# ML estimates for real and hypothetical materials (not calculations)

[ML-RPBE] TiV4W3(113) slab (space group P4/mmm, no. 123): ΔE_N (RPBE) = -2.58 eV
[ML-r2SCAN] BaSnP2 (space group I-42d), (101) surface: r2SCAN Ead(OOH) = 2.47 eV
[ML-RPBE] SrGd2Zr2Sn2Se10(101) slab (space group Pm, no. 6): ΔE_H (RPBE) = 0.28 eV
[ML-r2SCAN] ScPdZnAl(311) slab (space group F-43m, no. 216): O adsorption energy (r2SCAN) = -2.67 eV
[ML-BEEF-vdW, on RPBE's structures] MnMg2Ni(001) slab (space group I4/mmm, no. 139): E_ads(H) from BEEF-vdW = -0.17 eV
[ML-RPBE] GaAs (space group F-43m), (110) surface: ΔE_Cl (RPBE) = -0.21 eV
[an ML model of the study of adsorption in HSE06 (starting from r²SCAN+rVV10's structures)] YAuSnS3 (space group Pnma), (201) surface: HSE06 adsorption energy of CO = -0.40 eV
[ML-RPBE] Ca3OsN3(21-30) slab (space group P63/m, no. 176): ΔE_O (RPBE) = -1.14 eV
[ML-RPBE] Fe6CdCu5(010) slab (space group Cmmm, no. 65): ΔE_O (RPBE) = -0.03 eV
[ML-RPBE] V2RuPt(001) slab (space group I4/mmm, no. 139): OH adsorption energy (RPBE) = -0.86 eV
[an ML model of the study of adsorption in HSE06 (starting from r²SCAN's structures)] La3Rh7Cu2(1-10) slab (space group P1, no. 1): energy of hydrogen adsorption with the Heyd–Scuseria–Ernzerhof (HSE06) functional = -0.98 eV
[an ML model of the study of adsorption in HSE06+D4 (starting from r²SCAN+rVV10's structures)] VFe4(101) slab (space group Fmmm, no. 69): E_ads(O) from HSE06+D4 = -1.74 eV
[ML-RPBE] Ni2Ir3Se(201) slab (space group C2/m, no. 12): ΔE_H (RPBE) = -0.30 eV
[ML-RPBE] SrRu2Ga2B (space group P4/mmm), (111) surface: OH adsorption energy (RPBE) = -1.01 eV
[ML-r2SCAN] Nb3In3TeS6(112) slab (space group I4/mcm, no. 140): H adsorption energy (r2SCAN) = -0.32 eV
[ML-RPBE] Ni3(BiO3)2(011) slab (space group Pnnm, no. 58): OH adsorption energy (RPBE) = 0.99 eV
[an ML model of the study of adsorption in HSE06 (starting from r²SCAN's structures)] SrRhGe3(110) slab (space group I4mm, no. 107): energy of oxygen adsorption with the Heyd–Scuseria–Ernzerhof (HSE06) functional = -0.51 eV
[ML-r2SCAN] TbCo9Si2(001) slab (space group I41/amd, no. 141): H adsorption energy (r2SCAN) = -0.77 eV
[ML-RPBE] AuNi2(11-2) slab (space group C2/m, no. 12): ΔE_H (RPBE) = -0.30 eV
[ML-RPBE] ZnCo2O4 (space group I41/a), (211) surface: ΔE_O (RPBE) = 1.58 eV
[ML-RPBE] Zr6Ge16Al7(100) slab (space group Fm-3m, no. 225): ΔE_H (RPBE) = -0.11 eV
[ML-RPBE] AuGeTe(100) slab (space group P213, no. 198): ΔE_O (RPBE) = 1.04 eV
[ML-RPBE] Pd5Te3 (space group R3), (0001) surface: ΔE_H (RPBE) = 0.16 eV
[ML-RPBE] Ag2Al3(001) slab (space group Immm, no. 71): ΔE_N (RPBE) = -0.19 eV